Estimates, from a fitted model

# ML-estimated bulk modulus [GPa]; ML-estimated Debye temperature [kelvins]
V2Dy is 80, 200
In2BeS4 is 62, 280
Bi4Sb4Se9 (#166) is 47, 180
Ge0.95P0.05 is 71, 350
BSbO4 is 80, 500
IFe12 is 120, 360
TiCl2O is 20, 250
SrGa2Si2 is 64, 360
Cu4GaYb is 110, 280
RbEuFe4Ge4 is 59, 260
Co2ZnBa2Te2O2 is 58, 210
SnSeO is 55, 250
Nb3Al0.0539Te4Ga0.4851 is 75, 220
Au0.16Pd0.84Se2 is 48, 210
Pt3N is 240, 240
Co6Al4Si7C is 170, 580
SnNi2La6 is 40, 170
HgF2I4N4 is 12, 110
silane is 3.5, 220
Zn2CaLiF7 is 70, 380
Na2Dy2TiTc2O10 is 140, 470
YbCo0.7Fe0.3Ge3 (#107) is 90, 280
Ni3Sr is 90, 290
NaMgAlF6 is 73, 530
NiAg2C4N4 is 25, 200
Pr0.48Gd0.52 is 33, 160
VTe3 is 39, 170
Nb2Ge is 180, 420
thallium(III) sulfide is 24, 140
B3O is 180, 1200
TbAsS is 90, 330
Zn9Mn2Ca4As10 is 60, 280